Hf2 Sn1 (space group P6_3/mmc, No. 194), (0001) face
functional: ML-r²SCAN
meta-GGA (r2SCAN) adsorption energy for *H: -1.3 eV

As1 La1 Ni1 (space group P6_3/mmc, No. 194), (11-23) face
functional: an ML model of the study of adsorption in HSE06+D4 (starting from r2SCAN's structures)
CO adsorption energy (HSE06+D4): -2.5 eV

ordered MoTe1.5S0.5 (space group P2_1/m, No. 11), (010) face
functional: an ML model of the study of adsorption in HSE06 (starting from r2SCAN+rVV10's structures)
HSE06 adsorption energy of H: -0.7 eV

Ir1 Te3 (space group Pca2_1, No. 29), (120) face
functional: ML-RPBE
ΔE_N (RPBE): 1.9 eV

Cu2 Pd1 Se3 (space group C2/m, No. 12), (010) face
functional: ML-RPBE
ΔE_H (RPBE): 0.1 eV

ordered YHf0.5Ti3.5N2 (space group R3m, No. 160), (01-18) face
functional: an ML model of the study of adsorption in HSE06+D4 (starting from r2SCAN's structures)
hydrogen adsorption energy E_ads at the HSE06-D4 level: -1.5 eV

As2 Ba1 Ir1 (space group C2/m, No. 12), (10-1) face
functional: ML-r²SCAN
r²SCAN adsorption energy of H2O: -0.7 eV

Ni2 O8 Si3 (space group C2/m, No. 12), (100) face
functional: an ML model of the study of adsorption in HSE06 (starting from r2SCAN+rVV10's structures)
HSE06 adsorption energy of S: 1.3 eV

Ga4 In1 Ni3 (space group Im-3m, No. 229), (110) face
functional: ML-RPBE
OH adsorption energy using the revised PBE functional of Hammer, Hansen and Nørskov: 0.2 eV

In3 Mg1 Pd1 (space group P2_1/c, No. 14), (10-1) face
functional: an ML model of the study of adsorption in HSE06 (starting from r2SCAN's structures)
HSE06 adsorption energy of S: -1.2 eV

S3 Sn1 Te1 Ti9 Tm2 (space group P-3m1, No. 164), (10-10) face
functional: ML-RPBE
CO adsorption energy using the revised PBE functional of Hammer, Hansen and Nørskov: -2.5 eV

Fe1 Ir1 Ni1 Re1 V12 (space group P1, No. 1), (101) face
functional: ML-r²SCAN
r²SCAN adsorption energy of CO: -2.9 eV

B2 Nb1 (space group P6/mmm, No. 191), (10-11) face
functional: ML-r²SCAN
meta-GGA (r2SCAN) adsorption energy for *H: -0.3 eV

Ga1 N7 Sc6 Zr2 (space group Cmcm, No. 63), (023) face
functional: ML-RPBE
OH adsorption energy using the revised PBE functional of Hammer, Hansen and Nørskov: -1.7 eV

MnPd7Au4 (space group P-1), (100) surface
functional: ML-r²SCAN
meta-GGA (r2SCAN) adsorption energy for *H: -0.4 eV

Sc3Hf3Ir8Bi2 (space group Pm-3m), (111) surface
functional: ML-r²SCAN
meta-GGA (r2SCAN) adsorption energy for *F: -1.9 eV

In2Ga2Te3Se3 (space group R3m), (11-20) surface
functional: ML-RPBE
ΔE_H (RPBE): 0.3 eV

N2 Pd1 Y2 (space group I4/mmm, No. 139), (110) face
functional: an ML model of the study of adsorption in HSE06 (starting from r2SCAN's structures)
HSE06 adsorption energy of Cl: -1.9 eV

Cl5 Na2 Y1 (space group Cmcm, No. 63), (130) face
functional: an ML model of the study of adsorption in HSE06+D4 (starting from r2SCAN+rVV10's structures)
oxygen adsorption energy E_ads at the HSE06-D4 level: 2.3 eV

In4 Se5 (space group I4/m, No. 87), (100) face
functional: ML-r²SCAN
meta-GGA (r2SCAN) adsorption energy for *H: 0.2 eV

Co1 O7 Sr4 Zr1 (space group Pmn2_1, No. 31), (110) face
functional: ML-RPBE
ΔE_H (RPBE): 0.0 eV

Ca3MoAs4 (space group Cmmm), (120) surface
functional: ML-BEEF-vdW, on RPBE's structures
adsorption energy ΔE_O calculated with the BEEF-vdW functional: -0.7 eV

Mg2 O7 V2 (space group C2/m, No. 12), (110) face
functional: ML-r²SCAN
r²SCAN adsorption energy of H2O: -0.9 eV

Fe6 O12 Te1 (space group Ia-3, No. 206), (111) face
functional: an ML model of the study of adsorption in HSE06 (starting from r2SCAN's structures)
HSE06 adsorption energy of F: 1.1 eV